Machine-learning estimates, not calculations

Calculations on the Pd_Si substitutional defect immediately neighbouring the Pt-on-Si substitution in silicon with estimated HSE06 yield a complex binding energy for total charge +2 of 0.8 eV.
Calculations on the As_Se–V_Se complex with charge -1 in ZnSe (F-43m) (zinc-blende) with ML-estimated HSE06 yield a rate-limiting migration barrier of 2.42 eV.
With ML-predicted HSE06, we obtain for a single Cr interstitial in the first coordination shell of substitutional B on the Hf site in monoclinic HfO2 a fixed-charge binding energy for B_Hf(-1) + Cr_i(+1) → B_Hf–Cr_i(0) of 1.85 eV.
With ML-HSE06, we obtain for a complex of the La vacancy and a single Ta atom replacing La at nearest-neighbour separation in A-type La2O3 a binding energy (positive if they attract) (between neutral defects) of 6.7 eV.